ML-DFT-r2SCAN gives Ta3Sb(PO4)6 (R3) an isochoric specific heat at 298 K of 0.451 J/(g K).

ML-r2SCAN+rVV10 and r2SCAN gives tetragonal CuCd₂InSe₄ (I-42m) a hole polaron mass of 0.64 m_e.

ML-DFT-r2SCAN predicts that tetragonal Au₁₂GaSn₃ (P4/mmm) has a plasmonic quality −ε1/ε2 at 633 nm of 1.10.

ML-DFT-r2SCAN gives hexagonal Zr₅Ta₂C₆Se₃ (P-6m2) a lowest plasma frequency of 0.81 eV.

ML-DFT-r2SCAN predicts that monoclinic In₃Ga₂Co₆Cu₃S₁₄ (C2) has a vibrational free energy (298 K) of -7 meV/atom.

ML-DFT-r2SCAN predicts that Pd5In3 (Pbam) has a resistivity times mean free path along worst axis of 20.2 ×10⁻¹⁶ Ω m².

ML-r2SCAN+rVV10 predicts that a PtCoO₂(0001)/TmTl(110) junction, fit 4 has a contact potential of 1.55 eV.

ML-DFT-r2SCAN gives monoclinic TiMn₃In₂Mo₂O₁₂ (Cm) a Young's modulus of 141 GPa.